Task: estimate the ML-HSE06 hybrid DFT result for the (101) surface of Sc3YO6 (space group Pnma) (from the bulk band edges).
Answer: ionization potential 6.88 eV

Q: What does ML-HSE06 with spin–orbit coupling give for the In0.375Ga0.625As0.875Sb0.125/In0.5Al0.375Ga0.125As0.875P0.125 heterojunction, pseudomorphic on In0.375Al0.625As(001) (remark: this method failed a lab check)?
A: The VBO (In0.375Ga0.625As0.875Sb0.125 − In0.5Al0.375Ga0.125As0.875P0.125) is 0.43 eV.

Q: What does ML-HSE06 with spin–orbit coupling give for the Si/GaAs heterojunction, pseudomorphic on Si0.5Ge0.5(001) (remark: this method failed a lab check)?
A: The VBO (Si − GaAs) is -0.27 eV.

Q: What does ML-r2SCAN+D4 give for the (100) surface plane of Cu1 S4 V1 Zr1 (space group Pmma)?
A: The WF is 5.22 eV.

Task: estimate the ML-r2SCAN meta-GGA result for Ge37Te35Se24In4 glass (remark: a learned potential made the glass).
Answer: static dielectric constant 21.4

Q: What does ML-r2SCAN+rVV10 give for the Sr (111)/Nb-terminated aluminium diboride-structured NbB2 (0001) interface (remark: this method failed a lab check)?
A: The work of separation is 2.07 J/m^2.

Task: estimate the ML-HSE06 hybrid DFT result for C14H13NO4S (space group P21).
Answer: estimated VBM–CBM gap 4.38 eV

Task: estimate the ML-r2SCAN+rVV10 result for Ca6 Gd2 Mg3 Sb12 Y4 (space group P-1).
Answer: G 32.5 GPa

Q: What does ML-HSE06 hybrid DFT give for Cr2 Ge1 O6 Zn1 (space group R3)?
A: The estimated VBM–CBM gap is 4.34 eV.

Q: What does ML-r2SCAN+rVV10 give for C16H24B2Bi2 (space group I422)?
A: The hole eff. mass is 1.65 m0.

Task: estimate the ML-r2SCAN+rVV10 result for Ag1 P1 S5 Ti1 (space group P-1).
Answer: G 11.4 GPa

Task: estimate the ML-r2SCAN+rVV10 result for the Ta (110)/wurtzite-structured ZnO (11−20) interface (remark: this method failed a lab check).
Answer: work of separation 2.84 J/m^2

Q: What does ML-r2SCAN meta-GGA give for the (110) surface of Sr6La2In4O15 (space group Cc)?
A: The surface formation energy is 1.07 J/m^2.

Q: What does ML-r2SCAN meta-GGA give for Au5 Mo2 P1 Rh1 Tl1 (space group P4/mmm)?
A: The plasma energy is 4.39 eV.

Task: estimate the ML-r2SCAN+D3 result for Ge0.2As0.8 glass (remark: a learned potential made the glass).
Answer: ΔE_form -0.02 eV atom⁻¹

Q: What does ML-r2SCAN meta-GGA give for the (10-11) surface plane of Al1 Ir2 Sc1 Th1 U1 (space group R3m)?
A: The r²SCAN ΔE_ads(O) is -2.95 eV.

Q: What does ML-r2SCAN meta-GGA give for the crystalline Ti3WN4–HfO2 interface (remark: a learned potential made the glass; this method failed a lab check)?
A: The WF_eff is 3.70 eV.

Task: estimate the ML-r2SCAN+rVV10 result for the pyroxene-type BiGaO3 (001)/cubic LaAlO3 (110) interface (remark: this method failed a lab check).
Answer: work of separation 2.02 J/m^2

Q: What does ML-r2SCAN meta-GGA give for Co2 Mn5 O8 S9 Th6 (space group Cm)?
A: The estimated VBM–CBM gap is 0.60 eV.

Q: What does ML-r2SCAN meta-GGA give for a neutral selenium vacancy (V_Se) in Cd1 S3 Se1 Zn3 (space group P-43m) (selenium chemical potential at its upper limit)?
A: The energy of formation is 3.45 eV.

Q: What does an ML model of the study of adsorption in HSE06 (starting from r2SCAN's structures) give for the (100) surface plane of scandium chromite (space group Pnma)?
A: The energy of oxygen adsorption with the Heyd–Scuseria–Ernzerhof (HSE06) functional is 0.78 eV.

Q: What does ML-r2SCAN+rVV10 with HSE06 band edges give for Fm-3m Yb(110) on Pnma YScO3(001) (remark: this method failed a lab check)?
A: The n-SBH is 2.09 eV.

Q: What does ML-r2SCAN meta-GGA give for Ge2 Mn5 (space group R-3m)?
A: The estimated VBM–CBM gap is 0.00 eV.

Task: estimate the ML-r2SCAN meta-GGA result for Ca1 Te4 Y2 (space group Pnma).
Answer: high-frequency dielectric constant ε∞ (r2SCAN) 7.63